Predictions of a model fitted to DFT for materials that may not exist (not calculations):

Q: What does ML-DFT (PBEsol) give for the Zn-Fe-Cu-Pd compound Zn3Fe2Cu6Pd in Fm-3m, #225?
A: The electrical resistivity at 300 K is 11.4 μΩ-cm.

Task: estimate the ML-DFT (PBEsol) result for the Mg-Co-Bi compound Mg3Co2Bi7 in C2/c, #15.
Answer: electrical resistivity at 300 K 87 μΩ-cm

Task: estimate the ML-DFT (PBEsol) result for the strontium cobalt phosphide SrCo2P2 in I4/mmm, #139.
Answer: electrical resistivity at 300 K 23.4 μΩ-cm

Task: estimate the ML-DFT (r2SCAN) result for YRuIrGe2 in I-4m2.
Answer: electrical resistivity at 300 K 16.5 μΩ-cm

Task: estimate the ML-DFT (r2SCAN) result for Sc2GeSe in Pmmn.
Answer: electrical resistivity at 300 K 29.6 μΩ-cm

Task: estimate the ML-DFT (PBEsol) result for the Ti-W-Re compound TiW3Re2 in P-3m1, #164.
Answer: electrical resistivity at 300 K 9.1 μΩ-cm

Task: estimate the ML-DFT (r2SCAN) result for RhPd3Bi8 in P2/m.
Answer: electrical resistivity at 300 K 23.0 μΩ-cm

Q: What does ML-DFT (r2SCAN) give for La2Cd2SnPd12Ru in C2/m?
A: The electrical resistivity at 300 K is 35.2 μΩ-cm.

Task: estimate the ML-PBEsol with spin–orbit coupling result for ZrC in Fm-3m.
Answer: electrical resistivity at 300 K 18.0 μΩ-cm

Q: What does ML-DFT (r2SCAN) give for the titanium tantalum nitride Ti2TaN2 in C2/m, #12?
A: The electrical resistivity at 300 K is 30.3 μΩ-cm.

Q: What does ML-DFT (r2SCAN) give for the Ca-La-Ni compound Ca2LaNi in Cmcm, #63?
A: The electrical resistivity at 300 K is 86 μΩ-cm.

Task: estimate the ML-DFT (PBEsol) result for NbGe3B8 in P63/mmc, #194.
Answer: electrical resistivity at 300 K 10.5 μΩ-cm